Learned estimates of DFT results for real and hypothetical materials (not calculations):

Fe5O2Ge8 (P2_1) by ML-r2SCAN+U → predicted band gap 0.00 eV
Rh3Se8 on a SiGe(110) substrate by ML-r2SCAN with HSE06 band edges (remark: this method failed a lab check) → n-type Schottky barrier height 0.55 eV
junction between La0.5Bi0.5ScO3 and CaHfO3 on BaSnO3(001) by an ML model of a dielectric-dependent hybrid+SOC (remark: this method failed a lab check) → conduction-band edge of the second layer above that of the first layer 1.61 eV
Cd(0001) on BaWO4(101) by ML-r2SCAN+rVV10 with HSE06 band edges → n-type Schottky barrier height 2.48 eV
monolayer MoSi2N4 on V(100) by ML-r2SCAN+rVV10 with HSE06 band edges (remark: this method failed a lab check) → n-type Schottky barrier height 0.03 eV
Pr2CuO4 (I4/mmm), O migration by the vacancy mechanism, charge: -2, path: the easiest by ML-r2SCAN on a learned potential's paths → diffusion barrier 0.79 eV
amorphous Co87La13 oxide by ML-r2SCAN meta-GGA (remark: a learned potential made the glass) → static relative permittivity εr 15.7
CoPd2SnGe2 (Pmn2_1) by ML-r2SCAN meta-GGA → shear modulus of elasticity 50 GPa
junction between β-Al0.25In0.5Ga1.25O3 and β-AlGaO3 on β-Al0.5In0.25Ga1.25O3(010) by an ML model of a dielectric-dependent hybrid+SOC (remark: this method failed a lab check) → valence-band edge of the first layer above that of the second layer 0.14 eV
TcBr4 (Pbca) by ML-r2SCAN+rVV10 → bulk modulus B 16.1 GPa
AlH3 (C2), interstitial Al by ML-DD-RSH-CAM (remark: further charges may be stable) → E(0/1−) - E_VBM 4.84 eV
AgOCN (C2/c) by ML-r2SCAN meta-GGA → electronic contribution to the dielectric constant 3.51
a-Al2O3-B2O3 (32 mol% B2O3, balance Al2O3) by ML-r2SCAN+rVV10 (remark: a learned potential made the glass) → ΔE_form -2.99 eV/atom
rhombohedral Ni3Se2(10-11)/rhombohedral RbSmSe2(11-20) by ML-r2SCAN+rVV10 with HSE06 band edges (remark: this method failed a lab check; 4f levels left out) → n-type Schottky barrier height 1.24 eV
Al4SiSb2S (I-42m), (102) surface by ML-r2SCAN+rVV10 → ionization potential 5.11 eV
WN on an α-Ga2O3(0001) substrate by ML-r2SCAN meta-GGA → areal energy density of the interface -1.16 J/m2
YSb3S6 (P2_1/m), Sb/Y site exchange, charge: 0 by ML-r2SCAN+rVV10 → site-exchange energy for two neighboring atoms 0.43 eV
a-Se94P6 by ML-r2SCAN+rVV10 (remark: a learned potential made the glass) → E 11.7 GPa
YZrMn6Co12 (Ama2) by ML-r2SCAN meta-GGA → intraband plasma frequency 2.42 eV
MnSn15O32 (Fmmm) by ML-HSE06 hybrid DFT → electronic contribution to the dielectric constant 4.17
a-S56Te28Hf16 by ML-r2SCAN+rVV10 (remark: a learned potential made the glass) → ΔE_form -0.58 eV/atom
Bi (R-3m), Si at infinite dilution by ML-r2SCAN+rVV10 → solution energy relative to the elemental solute 1.23 eV
Rh(111)–1L PtS2 interface by ML-r2SCAN+rVV10 → work of adhesion W_adh for rigid separation 2.00 J/m2
HfV7Nb8C16 (C2/m), (311) surface by ML-r2SCAN meta-GGA → E_vac − EF 3.81 eV